Estimated by a model fitted to DFT

- wurtzite GaN, Li on Ga's site next to Nb on Ga's site: surrogate HSE06 complex binding energy with E_F at the conduction band's bottom 0.81 eV
- α-Al2O3, As on O's site next to interstitial Cl: surrogate HSE06 equilibrium binding energy at the conduction band's bottom 0.32 eV
- monoclinic HfO2, nearest-neighbour configuration of O at an interstitial site and one Mn atom in an interstitial position: ML-HSE06 energy released by the reaction Mn_i(+2) + O_i(0) → Mn_i–O_i(+2) 1.34 eV
- beta-Si3N4, N vacancy as a nearest neighbour of one In atom in place of a host Si atom: surrogate HSE06 binding energy evaluated at the conduction band's bottom -0.2 eV
- β-Ga2O3, Fe_Ga-Sc_Ga complex: ML-predicted HSE06 binding energy (positive if they attract) (between neutral defects) 0.03 eV
- rutile GeO2, La in interstitial configuration in the +3 charge state: estimated HSE06 diffusion barrier 1.86 eV
- C (Fd-3m), O_C-Cu_i pair: ML-predicted HSE06 binding energy (positive if they attract) (between neutral defects) 3.38 eV
- 4H-SiC (P63mc), vanadium (V, which isn't a vacancy) on Si's site next to interstitial Cu: surrogate hybrid DFT (HSE06) (remark: shallow levels aren't counted) acceptor ionization energy (0/-) 3.01 eV
- bixbyite In2O3 (Ia-3), H_i interstitial beside Ag replacing an In atom: ML-estimated HSE06 binding energy of the neutral pair 2.39 eV
- silicon, nearest-neighbor pair of a Ni interstitial and a Pt atom occupying a Si site: estimated HSE06 binding energy for E_F pinned at the valence band's top 0.34 eV
- BN (F-43m), substitutional F on the N site paired with Cu occupying one B site at nearest-neighbour distance: ML-predicted HSE06 binding energy (positive if they attract) (between neutral defects) 7.77 eV
- zinc-blende ZnTe, Zr on the Zn site paired with a Zn vacancy, q = -2: surrogate r2SCAN migration energy 1.53 eV
- Hf0.5Zr0.5O2 in hafnia's polar orthorhombic form, with Hf and Zr in alternate (001) planes, yttrium at a zirconium site paired with a N_i interstitial: estimated HSE06 (remark: shallow levels aren't counted) energy of the 0/-2 transition above the valence band top 2.74 eV
- monoclinic ZrO2 (P21/c), Na on Zr's site next to interstitial Cr: surrogate HSE06 energy gain upon Na_Zr(-3) + Cr_i(+3) → Na_Zr–Cr_i(0) 2.94 eV
- CaF2 (Fm-3m), As_int in the -1 charge state, fluorite-type: surrogate r2SCAN energy barrier for diffusion (excluding formation) 0.72 eV
- rutile TiO2 (P42/mnm), Mo in place of one Ti atom paired with Re substituting for Ti: ML-estimated HSE06 (remark: shallow levels aren't counted) ε(+4/+3) referenced to the valence band edge 2.16 eV